| Crystal | Theory | Remark | Work of interfacial separation per unit area [J/m^2] |
|---|---|---|---|
| Co(0001)/CeO2(111) interface | ML-r²SCAN+rVV10 | this method failed a lab check | 1.80 |
| Ag(001)/Li2CO3(001) interface | ML-r²SCAN+rVV10 | this method failed a lab check | 0.39 |
| Sn(100)/BiOCl(001) interface | ML-r²SCAN+rVV10 | this method failed a lab check | 0.30 |
| Ir(111)/NbC(001) interface | ML-r²SCAN+rVV10 | this method failed a lab check | 3.54 |